# Learned estimates of DFT results

Crystal; Space group; Case; Method; Tensile surface stress τ averaged over in-plane directions [N/m]
Zr2Ti4Nb2Pb3C3 (010) surface; Pm, no. 6; -; ML-DFT-r2SCAN; 2.02
PrPdSb2 (101) surface; P4/nmm, no. 129; -; ML-DFT-r2SCAN; 0.97
W3GaC; Pm-3m; (110) surface; ML-DFT-r2SCAN; 3.25
C11H8Cl2N2O2 (10-1) surface; P-1, no. 2; -; ML-r²SCAN+rVV10; 0.09
Sr3Ir2Sb4 (010) surface; C2/m, no. 12; -; ML-r²SCAN+rVV10; 0.63
Ag3As2 (10-17) surface; R-3m, no. 166; -; ML-DFT-r2SCAN; 0.54
LaVCrCo2TeO11 (010) surface; P-1, no. 2; -; ML-r²SCAN+U; 0.62
Ca2NiGeSn4 (010) surface; Amm2, no. 38; -; ML-DFT-r2SCAN; 0.99
Ga2P2OsPd; Ama2; (010) surface; ML-DFT-r2SCAN; 1.14
Sc6SiSe5 (131) surface; C2/m, no. 12; -; ML-DFT-r2SCAN; 1.84
Be5Te3S2; I-4m2; (001) surface; ML-DFT-r2SCAN; -0.36
BaCaLa2Ge8Pd4 (010) surface; Amm2, no. 38; -; ML-DFT-r2SCAN; 0.50
LaCuSb2 (001) surface; P4/nmm, no. 129; -; ML-DFT-r2SCAN; -0.07
Li3ErSb2; P-3m1; (0001) surface; ML-DFT-r2SCAN; -0.03
ScNbN2 (101) surface; P4/mmm, no. 123; -; ML-r²SCAN+rVV10; 0.88
SrZn10CrPd9 (130) surface; Cmcm, no. 63; -; ML-DFT-r2SCAN; 1.38
Ti2CuF4 (001) surface; Cmce, no. 64; -; ML-DFT-r2SCAN; 0.10
Ba5Sc2Al2CeO13 (0001) surface; P6_3/mmc, no. 194; -; ML-DFT-r2SCAN; -0.17
MgIrO2; Cmcm; (011) surface; ML-DFT-r2SCAN; 1.36
Pd3CoSe4 (121) surface; P4_2/m, no. 84; -; ML-DFT-r2SCAN; 0.39
YMg2 (10-10) surface; P6_3/mmc, no. 194; -; ML-DFT-r2SCAN; 0.46
ZrZn2; Fd-3m; (311) surface; ML-DFT-r2SCAN; 1.41
La2NiCuZn4 (010) surface; Amm2, no. 38; -; ML-DFT-r2SCAN; 1.11
CaHfO4 (110) surface; P-1, no. 2; -; ML-DFT-r2SCAN; 1.33